SrCdCu4 (Cmcm, No. 63) by ML-r²SCAN → predicted band gap 0.00 eV
Nb30Zn5C2N3 (P-3m1, No. 164) by ML-r²SCAN → shear modulus 63 GPa
AcTh2NbO8 (I-42m, No. 121), temperature: 300 by ML-r²SCAN → mean lattice thermal conductivity with one isotope of each element at 300 K by the Boltzmann equation in r2SCAN 3.3 W/(m K)
Y3TiSi5 (P-62m), neutral Si vacancy, Si-rich by ML-r²SCAN → formation energy 0.78 eV
Bi(0001) on BaF2(110) (fluorite structure) by ML-r2SCAN+rVV10 with HSE06 band edges → electron barrier 4.61 eV
AgNbO3/KTa0.5Nb0.5O3 on Ba0.5Pb0.5Sn0.5Ti0.5O3(001) by an ML model of a dielectric-dependent hybrid with spin–orbit coupling (remark: this method failed a lab check) → hole barrier from the first layer into the second 0.62 eV
Pmna PdP2O6 (210) with an I4_1/amd Sn (110) overlayer by ML-r2SCAN+rVV10 (remark: this method failed a lab check) → work of separation 1.29 J/m²
Sr2Mg2Zn3Co3F20 (R3, No. 146) by ML-HSE06 → electronic permittivity 2.21